These calculated values have been blurred a little, so none is exact.

Within approximate r2SCAN meta-GGA, the energy of the highest-lying transition state in which the impurity atom moves for Vac_O-mediated F_O diffusion in wurtzite BeO (triply positive) (remark: The guest and the vacancy have formal charges of one sign, so they may repel, and be kept together only by the definition) comes to 1.45 eV.
The approximate HSE06 hybrid DFT data give the energy of the highest-lying transition state in which the impurity atom moves for Vac_O-mediated N_O diffusion in rhombohedral LaAlO3 (singly positive) as 0.94 eV.
[approximate r2SCAN meta-GGA] The energy of the highest-lying transition state in which the impurity atom moves for Zn migration by the vacancy mechanism in Nb (Im-3m, bcc, on Nb's site, paired with a vacancy of Nb) is about 0.79 eV.
In approximate HSE06 hybrid DFT, the energy of the highest-lying transition state in which the impurity atom moves associated with Ca migration by the vacancy mechanism in ZnSe (F-43m, zinc-blende, on Zn's site, paired with a vacancy of Zn, charge -2) (remark: The r2SCAN search in 128 sites also met a path whose top is at only about 1.3 eV) is about 0.21 eV.
In the case of Pt migration by the vacancy mechanism in ZrN (Fm-3m, rock-salt, on Zr's site, paired with a vacancy of Zr), the energy of the highest-lying transition state in which the impurity atom moves from approximate r2SCAN meta-GGA is 3.52 eV.
For reference, the approximate r2SCAN meta-GGA energy of the highest-lying transition state in which the impurity atom moves for Ti migration by the vacancy mechanism in NiSi (Pnma, orthorhombic, on Ni's site, paired with a vacancy of Ni) (remark: The lowest form has the vacancy as far from the guest as the definition allows, so they may repel, and be kept together only by the definition) is 0.95 eV.
The predicted energy of the highest-lying transition state in which the impurity atom moves for Te migration by the vacancy mechanism in SiC (P63mc, 4H, on Si's site, paired with a vacancy of Si, charge -2), using approximate HSE06 hybrid DFT, is 2.5 eV.
For the energy of the highest-lying transition state in which the impurity atom moves for N migration by the vacancy mechanism in ZnO (P63mc, wurtzite, on O's site, paired with a vacancy of O, charge +1), the approximate HSE06 hybrid DFT value is about 1.3 eV.
The table lists the approximate r2SCAN meta-GGA energy of the highest-lying transition state in which the impurity atom moves for Vac_O-mediated N_O diffusion in bixbyite Y2O3 (singly positive) as 1.2 eV.
